# Machine-learning estimates for known or invented materials (not simulated directly)

At the ML-DFT-r2SCAN level, Th2SiH2S (P-3m1) shows a shear modulus of 58 GPa.

According to ML-DFT-PBEsol, Ti2W2NO (Imma) has a shear modulus of 134 GPa.

According to ML-DFT-r2SCAN, Be7V8Fe6Si12 (No. 62) has a shear modulus of 134 GPa.

At the ML-DFT-r2SCAN level, LiSmSn2 (Amm2) shows a shear modulus of 31.2 GPa.

According to ML-DFT-r2SCAN, MgFe2Ni3Pt5 (No. 39) has a shear modulus of 80 GPa.

According to ML-DFT-r2SCAN, Cr3Se4 (No. 176) has a shear modulus of 27.4 GPa.

According to ML-DFT-r2SCAN, Hf3Tc2RuSn3 (No. 189) has a shear modulus of 66 GPa.

At the ML-DFT-r2SCAN level, Ga2ScIrO6 (No. 11) shows a shear modulus of 73 GPa.

At the ML-DFT-r2SCAN level, Nb2AgSn10SbRh6 (No. 123) shows a shear modulus of 44.9 GPa.

At the ML-DFT-r2SCAN level, La2In7GaSi4Rh2 (No. 10) shows a shear modulus of 38.0 GPa.

According to ML-r2SCAN+U, Cs4Cu6O5 (P63/m) has a shear modulus of 7.1 GPa.

At the ML-DFT-r2SCAN level, SrScAlTiO6 (No. 2) shows a shear modulus of 63 GPa.

According to ML-DFT-r2SCAN, LaCo2Zn3 (Pmma) has a shear modulus of 38.1 GPa.

According to ML-DFT-r2SCAN, PdO (No. 84) has a shear modulus of 42.2 GPa.

According to ML-DFT-r2SCAN, La2VSe4 (No. 12) has a shear modulus of 26.0 GPa.

At the ML-DFT-r2SCAN level, Mg2AgN (No. 63) shows a shear modulus of 43.5 GPa.